Calculated results with some random noise added

Task: estimate the approximate HSE06 result for Sr at a site normally held by Hf adjacent to the Si-on-Hf substitution in monoclinic HfO2 (P21/c) (remark: the host may rearrange around Si_Hf–Sr_Hf(0); the host may rearrange around Sr_Hf(0)).
Answer: reaction energy gain for Si_Hf(0) + Sr_Hf(0) → Si_Hf–Sr_Hf(0) 2.1 eV

Q: What does approximate r2SCAN give for Mg(i), q = +2 in Al2O3 (corundum)?
A: The kinetic barrier to long-range diffusion (in all three dimensions) is 2.23 eV.